Estimates, from a fitted model

# ML-estimated average atomic volume [Å³]; ML-estimated point of fusion [kelvin]; ML-estimated shear modulus [gigapascals]
InAl5Eu5 (#187) = 28, 1200, 27.2
GaS4Ta4Te4 = 23, 1500, 32.8
Cl3H6MoOP2Se = 16.2, 430, 7.0
Pd2Ni3 = 12.6, 1600, 65
AgO2 = 12.1, 880, 33.1
LiNbVO5 = 12.0, 1500, 47.0
Mn2K6O5 = 19.6, 1100, 15.5
CdNa2GeS4 = 24, 1100, 12.4
ZnCuPH5CO4 = 9.7, 740, 18.3
Nd4Sr3O9 = 16.4, 2300, 53
Cr0.8Y0.2S2 = 18.0, 1400, 38.9
CuAg2O2 (#96) = 13.7, 1100, 17.2
Cu3TeS2O11 = 12.1, 1000, 33.0
BaSi2Ru2 = 20, 1800, 49.7
LiCu0.2Mg0.8BO3 = 9.3, 1400, 55
NbGeS2 = 18.8, 1400, 40.7
Rb4P3Pd3Se12 (#223) = 30, 850, 7.6
Zn3Sr4B3O9F5 = 12.4, 1500, 37.8
AuSnV2 = 16.4, 1500, 51
Fe4H6S3Cl8O8 = 15.8, 580, 12.2
C10H8Cl2F2B2Pd = 12.3, 480, 4.99
DyBiO3 = 15.2, 1700, 43.8
V2GaFeCaO7 = 11.3, 1600, 61
BH5C7O2Br2 = 13.2, 520, 5.5